compound & space group & functional & charge-current spin polarization P$_{j}$ [%] \\
\hline
MnFe$_{4}$C$_{3}$ & Cmcm & ML-DFT-r2SCAN & 15 \\
NbV$_{5}$GaSiO & P-6m2 & ML-DFT-r2SCAN & -6 \\
FeCsIrSi & F-43m & ML-DFT-r2SCAN & 19 \\
NbFe2Rh3 & P4/mmm & ML-DFT-r2SCAN & 14 \\
NaYMnAgSe$_{2}$O$_{2}$ & P4/nmm & ML-r²SCAN+rVV10 & 100 \\
VCr$_{3}$NiSe$_{3}$S$_{2}$ & R3m & ML-DFT-r2SCAN & 86 \\
In5NiCu4 & P1 & ML-DFT-r2SCAN & 28 \\
ZrFe$_{4}$Te$_{3}$PtSe$_{3}$ & P1 & ML-DFT-r2SCAN & 11 \\